Surrogate-model predictions

ML-HSE06 run on tungstenite (WS2) (#194), Fe_W–K_W pair finished: pairing energy (isolated defects minus complex) for EF at the CBM = -0.95 eV
ML-r2SCAN run on Ga2O3 (C2/m), Cr migration by the interstitial mechanism, β-phase, charge +4 finished: migration barrier = 1.33 eV
surrogate HSE06 run on HfSiO4 (#141), Lu_Si–Ti_Hf pair (remark: shallow levels aren't counted) finished: E(+/2+) - E_VBM = 0.14 eV
ML-HSE06 run on c-In2O3, Hf_In–S_O pair (remark: shallow levels aren't counted) finished: E(5+/7+) - E_VBM = 0.52 eV